Estimated by a model fitted to DFT

compound	theory	remark	work of interfacial separation [J/m²]
Pm3̄m CoAl(100)/I4/mmm Dy₂O₂Te(103) stack	ML-predicted r2SCAN+rVV10	this method failed a lab check: work of separation	2.3
P42/mnm CoGa3(001) on Fm-3m Au(100)	ML-predicted r2SCAN+rVV10	-	2.6
P4/mbm Ta₃B₂(111)/I4̄2d MgSiAs₂(110) stack	ML-predicted r2SCAN+rVV10	this method failed a lab check: work of separation	2.8
P6₃/mmc BaNiO₃(101̄0)/P2₁2₁2₁ BaSiO₃(001) stack	ML-predicted r2SCAN+rVV10	-	1.1
R3c Ag₃AsS₃(112̄0)/R3m KBrO₃(112̄0) stack	ML-predicted r2SCAN+rVV10	-	0.5
P4/nmm LaOF(100) on Pnma Sb2Se3(100)	ML-predicted r2SCAN+rVV10	-	0.4
Cmcm NbB(010)/Pm3̄m CoGa(110) stack	ML-predicted r2SCAN+rVV10	-	4.1
Im3̄m Fe(111)/P3̄1c Ti₆O(101̄0) stack	ML-predicted r2SCAN+rVV10	-	5.1
Pm3̄m SrTl(111)/P2₁/c MoO₂(100) stack	ML-predicted r2SCAN+rVV10	-	1.6
I4/mmm In(110)/Pnma Cs₂S(100) stack	ML-predicted r2SCAN+rVV10	this method failed a lab check: work of separation	0.3
Pm3̄m YZn(111)/P6₃/mmc MoS₂(0001) stack	ML-predicted r2SCAN+rVV10	this method failed a lab check: work of separation	1.4
P63mc CdS(0001)A on Fd-3m Ge(111)	ML-predicted r2SCAN+rVV10	-	1.1
I4/mcm Ta₂Si(101)/P4₁2₁2 SiO₂(001) stack	ML-predicted r2SCAN+rVV10	this method failed a lab check: work of separation	2.5
R3̄m PdCoO₂(0001)/R3̄c CaCO₃(101̄4) stack	ML-predicted r2SCAN+rVV10	this method failed a lab check: work of separation	1.4
Pbam Bi2Al4O9(010) on Pnma Sb2Se3(100)	ML-predicted r2SCAN+rVV10	-	0.2
P6₃/mmc Dy(0001)/P3̄m1 Sb₂Te(0001) stack	ML-predicted r2SCAN+rVV10	-	1.9